Output of a DFT surrogate for real and hypothetical materials (not first-principles results):

We ran an ML model of a learned potential on amorphous Ge42Mg36Ta22 oxynitride with 23% N and found that its mass density is 4.88 g cm⁻³.
We ran an ML model of a learned potential on amorphous As33Ge14Si18Te23Se12 and found that its mass density is 4.45 g cm⁻³.
We ran an ML model of a learned potential on amorphous Si55La21Y15Sc9 oxide and found that its mass density is 3.82 g cm⁻³.
When a-Se0.3Sb0.27Ge0.24Te0.19 is calculated with an ML model of a learned potential, the mass density is 5.31 g cm⁻³.
We ran an ML model of a learned potential on amorphous silicon scandium oxynitride (Si0.69Sc0.31O1.274N0.381) and found that its mass density is 2.85 g cm⁻³.
We ran an ML model of a learned potential on amorphous Al38As33Hf29 oxide and found that its mass density is 4.35 g cm⁻³.
We ran an ML model of a learned potential on a-Al0.45La0.39Ta0.09Si0.07O1.62 and found that its mass density is 4.98 g cm⁻³.
We ran an ML model of a learned potential on a-Se0.52Sb0.23Ge0.16Ga0.09 and found that its mass density is 5.02 g cm⁻³.
When a-S0.78Sb0.13As0.09 is calculated with an ML model of a learned potential, the mass density is 2.90 g cm⁻³.
We ran an ML model of a learned potential on a-Sb0.48Ga0.21As0.17Te0.14 and found that its mass density is 5.63 g cm⁻³.
When amorphous strontium silicon scandium oxynitride (Sr0.61Si0.32Sc0.07O0.794N0.374) is calculated with an ML model of a learned potential, the mass density is 3.99 g cm⁻³.
When amorphous Al74Y16Sb10 oxide is calculated with an ML model of a learned potential, the mass density is 3.62 g cm⁻³.
We ran an ML model of a learned potential on a-Si0.63La0.31Ti0.06O1.85 and found that its mass density is 3.65 g cm⁻³.
When amorphous tantalum silicon oxynitride (Ta0.66Si0.34O1.934N0.264) is calculated with an ML model of a learned potential, the mass density is 5.45 g cm⁻³.
When amorphous Mg58Al34Ta8 oxide is calculated with an ML model of a learned potential, the mass density is 3.64 g cm⁻³.
When a-S0.46Ge0.34Ga0.2 is calculated with an ML model of a learned potential, the mass density is 3.71 g cm⁻³.
We ran an ML model of a learned potential on a-As0.78Ge0.22 and found that its mass density is 4.67 g cm⁻³.
We ran an ML model of a learned potential on amorphous As62Sr38 oxynitride with 34% N and found that its mass density is 4.27 g cm⁻³.
When a-Si0.78Sr0.16Y0.06O1.81 is calculated with an ML model of a learned potential, the mass density is 2.76 g cm⁻³.
We ran an ML model of a learned potential on melt-quenched amorphous SiO2–Al2O3–TiO2 (85.3 mol% SiO2, 5.3 mol% Al2O3, 9.5 mol% TiO2) and found that its mass density is 2.24 g cm⁻³.
We ran an ML model of a learned potential on amorphous As79Sc21 oxide and found that its mass density is 3.56 g cm⁻³.
We ran an ML model of a learned potential on a-S0.74Ga0.18Ge0.08 and found that its mass density is 2.59 g cm⁻³.
When amorphous silicon strontium yttrium oxynitride (Si0.6Sr0.31Y0.09O1.525N0.08) is calculated with an ML model of a learned potential, the mass density is 3.35 g cm⁻³.
We ran an ML model of a learned potential on amorphous As10Si10S80 and found that its mass density is 2.07 g cm⁻³.